Learned estimates of DFT results for possibly hypothetical materials:

compound & space group & method & predicted energy band gap [eV] \\
\hline
ZrC & Ima2 & ML-hybrid DFT (HSE06) & 0.00 \\
AuYSe$_2$ & I-42d & ML-hybrid DFT (HSE06) & 1.55 \\
TaTiSbO$_6$ & P-31c & ML-hybrid DFT (HSE06) & 2.13 \\
Sc2Hf2O5S2 & I4/mmm & ML-DD-r2SCANH with spin-orbit coupling & 3.73 \\
Co$_6$Cr$_5$Ta$_6$Se$_{25}$ & P3m1 & ML-hybrid DFT (HSE06) & 0.00 \\
TaCuTl$_2$S$_4$ & Fddd & ML-QSGW & 3.32 \\
Sn$_3$Zr$_2$SrO$_9$ & P-3 & ML-hybrid DFT (HSE06) & 3.17 \\
InHSe & C2/m & ML-hybrid DFT (HSE06) & 2.20 \\
TaLa$_2$S$_6$ & P2$_1$/c & ML-HSEsol & 0.00 \\
Ni$_3$Mg$_2$F$_{10}$ & C2/m & ML-hybrid DFT (HSE06) & 6.19 \\
Zn$_4$Be$_2$Hf$_3$O$_{12}$ & R3 & ML-hybrid DFT (HSE06) & 4.98 \\
TiSc$_3$Ag$_3$S$_8$ & R-3m & ML-GW (G0W0 from r2SCAN) & 1.65 \\
Zr$_2$ZnBa$_3$O$_8$ & P-3m1 & ML-hybrid DFT (HSE06) & 5.31 \\
Hg$_4$LiSb$_3$O$_{12}$ & Im-3m & ML-GW (G0W0 from r2SCAN) & 1.82 \\
Sb$_2$SiSe$_5$ & Cmc2$_1$ & ML-hybrid DFT (HSE06) & 1.40 \\
VZrNaKS$_4$O$_{16}$ & R-3 & ML-hybrid DFT (HSE06) & 3.10 \\